Predictions of a model fitted to DFT for possibly hypothetical materials (not calculations):

formula, space group, functional, bulk modulus [GPa]
La₃Mg₃Rh₂Pd, "P6̄2m, No. 189", ML-DFT-r2SCAN, 69
LaCu₉Ag₂, "R3̄m, No. 166", ML-DFT-r2SCAN, 120